Q: What does ML-r2SCAN+rVV10 give for Zn (0001)/MoSi₂ (001) (molybdenum disilicide structure) (remark: this method failed a lab check)?
A: The separation work is 1.78 J m⁻².

Task: estimate the ML-r²SCAN result for hexagonal Ta₆Co₂Mo₉Pd (P6₃/mmc).
Answer: G-modulus 93 GPa

Task: estimate the ML model of a learned potential result for amorphous Ge23Si8Te45Se24.
Answer: density 4.65 g/cm³

Task: estimate the ML-r²SCAN result for crystalline Pt₃Ni on top of amorphous ZrO₂ (remark: a learned potential made the glass).
Answer: rigid work of separation 1.44 J m⁻²